Estimates for ideal, clean interfaces

HoRh (100) on ZrGeO4 (001) was studied in ML-predicted r²SCAN+rVV10 (remark: this method failed a lab check: work of separation), where its ideal work of separation (W_sep) equals 3.14 J m-2.
Within ML-predicted r²SCAN+rVV10, Mo3Ga (100) on Nb3S4 (10-10) is found to have an ideal work of separation (W_sep) of 2.49 J m-2.